Estimated by a model fitted to DFT

Compound; Functional; Interfacial work of separation [J/m^2]
strontium fluoride (110) (Fm-3m) grown on LiC(101) (Immm); ML-r²SCAN+rVV10; 0.62